Machine-learning estimates, not calculations

Q: What does ML-predicted r²SCAN+rVV10 give for thallium (0001) on a Mo-terminated molybdenum diboride (0001) (rhombohedral molybdenum diboride type) substrate (remark: this method has passed no lab check, and failed one on pairs that react)?
A: The work of separation is 2.2 J/m^2.